Estimates for ideal, clean interfaces

Q: What does estimated r2SCAN+rVV10 give for Fm-3m Co(110) on P21/m HfSe3(001) (remark: this method failed a lab check: work of separation)?
A: The work of separation (WoS) is 1.7 J m⁻².

Q: What does estimated r2SCAN+rVV10 give for cubic Mo₃Ga(100) deposited on hexagonal Ta₄AlC₃(0001)?
A: The work of separation (WoS) is 4.8 J m⁻².

Task: estimate the estimated r2SCAN+rVV10 result for P4/mmm PdHg(110) on P63/mmc Hf(10-11).
Answer: work of separation (WoS) 3.2 J m⁻²

Q: What does estimated r2SCAN+rVV10 give for Im-3m V(111) on P63/mmc Dy(10-10)?
A: The work of separation (WoS) is 3.2 J m⁻².

Q: What does estimated r2SCAN+rVV10 give for L12 CuAu₃(100) deposited on tetragonal zirconium trialuminide (101)?
A: The work of separation (WoS) is 3.4 J m⁻².

Q: What does estimated r2SCAN+rVV10 give for Im-3m Na(100) on Pnma BaCu2S2(100) (remark: this method failed a lab check: work of separation)?
A: The work of separation (WoS) is 1.1 J m⁻².

Q: What does estimated r2SCAN+rVV10 give for fcc gold(100) deposited on rhombohedral NaErS₂(101̄4) (remark: this method failed a lab check: work of separation)?
A: The work of separation (WoS) is 1 J m⁻².

Q: What does estimated r2SCAN+rVV10 give for the bismuth(0001)/molybdenum mononitride (0001) interface (remark: this method has passed no lab check, and failed one on pairs that react)?
A: The interfacial cleavage energy is 0.8 J m⁻².

Task: estimate the estimated r2SCAN+rVV10 result for orthorhombic titanium digermanide (111) deposited on cubic sodium chloride (100) (remark: this method failed a lab check: work of separation).
Answer: work of separation (WoS) 0.3 J m⁻²

Q: What does estimated r2SCAN+rVV10 give for the palladium(001)/lanthanum oxide (0001) interface (remark: this method failed a lab check: a work of adhesion's change between two substrates)?
A: The interfacial cleavage energy is 1.3 J m⁻².

Task: estimate the estimated r2SCAN+rVV10 result for α-Pa(110) deposited on hexagonal YGa₂(112̄0).
Answer: work of separation (WoS) 2.8 J m⁻²

Task: estimate the estimated r2SCAN+rVV10 result for antifluorite dirhodium phosphide (111) deposited on tetragonal dicobalt boride (101).
Answer: work of separation (WoS) 3.2 J m⁻²

Task: estimate the estimated r2SCAN+rVV10 result for tetragonal zirconium trialuminide (001) deposited on Ruddlesden-Popper Ba₂ZrS₄(001) (remark: this method failed a lab check: work of separation).
Answer: work of separation (WoS) 0.8 J m⁻²

Task: estimate the estimated r2SCAN+rVV10 result for P63/mmc Tm(0001) on I41md NbAs(001).
Answer: work of separation (WoS) 3.7 J m⁻²

Task: estimate the estimated r2SCAN+rVV10 result for cubic V₃Ge(110) deposited on monoclinic Pt₃Si(110).
Answer: work of separation (WoS) 5.3 J m⁻²

Q: What does estimated r2SCAN+rVV10 give for L12 NbIr₃(111) deposited on α-Ti₃AlC₂(0001)?
A: The work of separation (WoS) is 5.5 J m⁻².

Task: estimate the estimated r2SCAN+rVV10 result for Fm-3m ZrC(100) on F-43m CdSe(100) (remark: this method failed a lab check: work of separation).
Answer: work of separation (WoS) 0.7 J m⁻²

Q: What does estimated r2SCAN+rVV10 give for delafossite PtCoO₂(011̄2) deposited on tetragonal copper dialuminide (110)?
A: The work of separation (WoS) is 2.9 J m⁻².

Q: What does estimated r2SCAN+rVV10 give for Fm-3m Rh(110) on F-43m AlP(100) (remark: this method failed a lab check: work of separation)?
A: The work of separation (WoS) is 4.1 J m⁻².

Q: What does estimated r2SCAN+rVV10 give for rhombohedral Bi₂Te₂S(0001) deposited on tetragonal tin dioxide (101)?
A: The work of separation (WoS) is 0.4 J m⁻².

Task: estimate the estimated r2SCAN+rVV10 result for cubic ruthenium aluminide (110) deposited on cubic iron(110).
Answer: work of separation (WoS) 4.4 J m⁻²

Q: What does estimated r2SCAN+rVV10 give for kesterite CZTS(100) deposited on tetragonal Sr₃Ti₂O₇(001)?
A: The work of separation (WoS) is 0.4 J m⁻².

Q: What does estimated r2SCAN+rVV10 give for the lithium(110)/cobalt monosilicide (110) interface (remark: this method has passed no lab check, and failed one on pairs that react)?
A: The interfacial cleavage energy is 2.2 J m⁻².

Q: What does estimated r2SCAN+rVV10 give for cubic cadmium fluoride (111) deposited on cubic lithium bromide (100)?
A: The work of separation (WoS) is 0.4 J m⁻².